ML estimates for possibly hypothetical materials (not first-principles results)

Calculations on Al2CrRh4Zn in P4/mmm with ML-r²SCAN yield an elastic constant (C66) of 79 GPa. With ML-r²SCAN + spin-orbit coupling, we obtain for ordered Na2.5Li0.5AlF6 in R-3 a r2SCAN gap with the coupling of 8.0 eV. With ML-r²SCAN, we obtain for Co5La4Si8 in P2 a density of 6.2 g/cm³. Calculations on La2Pd3PtNi4 in P-4m2 with ML-r²SCAN yield a cohesive energy with spin-orbit coupling of 4.8 eV/atom. With ML-r²SCAN, we obtain for ordered LiAlSe0.5S1.5 in C2 an elastic constant (C11) of 74 GPa. Calculations on a (0 0 1)-oriented surface of Ni2O15P2Re2Sr in P-1 with ML-r²SCAN+U yield a tensile surface stress averaged over directions of 0.2 N/m. With ML-r²SCAN shifted to the HSE06 gap, we obtain for CaH2At2 in C2/m a refractive index at 589 nm of 2.0. With ML-r²SCAN, we obtain for NbRu11Si3Ta in P-6m2 a rms Fermi velocity of 2.5 ×10⁵ m/s. With ML-r²SCAN+rVV10, we obtain for Ti(0001) on MgB-ended MgB2(10−14) (aluminium diboride structure) (remark: this method failed a lab check) a contact angle of 57 degrees. With ML-r²SCAN+rVV10, we obtain for Bi3CuSn2 in P3m1 (remark: probably metallic, and in good metals electrons carry most of the heat) a minimum lattice thermal conductivity of 0.33 W/(m K). Calculations on Ca21Hg3I16O32Te8 in Pnma with ML-r²SCAN yield an electron mass (along c) of 2.6 m_e. With ML-r²SCAN+rVV10, we obtain for CdCs2O4Sn in P-1 a minimum lattice thermal conductivity of 0.46 W/(m K). Calculations on Li2MnSe2 in Ibam with ML-r²SCAN+rVV10 shifted to the HSE06 gap yield a birefringence at long wavelengths of 0.07. Calculations on MnNaO4P in Pnma (calculated at 300 K) with ML-r²SCAN+U yield a four phonon percent of heat carrying phonons scattering of 13. With ML-r²SCAN and r²SCAN+rVV10, we obtain for Ag2InAlSe4 in I-4 an ionic permittivity of 2.6. Calculations on ordered Rb0.5Li0.5P in P21212 (calculated at 300 K) with ML-r²SCAN+rVV10 yield a lattice thermal conductivity (c) of 0.8 W/(m K).